hexagonal La2NiSi2 (P63/mmc) | ML-r²SCAN | Debye temp. 306 K
orthorhombic LiV3In3Te6Se2 (Ima2) | ML-r2SCAN+rVV10 | formation energy with SOC -0.6 eV per atom
tetragonal KNaGdNbO5 (I4mm) | ML-r2SCAN shifted to the HSE06 gap | long-wavelength index of refraction 1.9
tetragonal Ca5GaBa4 (P4/mmm) | ML-r²SCAN | hyperbolic bandwidth 0.00 eV